Predictions of a model fitted to DFT for real and hypothetical materials (not first-principles results)

an ML model of a dielectric-dependent hybrid with spin–orbit coupling run on YxBi1−xInO3 (x = 0.5)/BaxSr1−xHfO3 (x = 0.5) heterojunction grown on LaScO3(001) (remark: this method failed a lab check) finished: CBO (second layer − the first layer) = 0.6 eV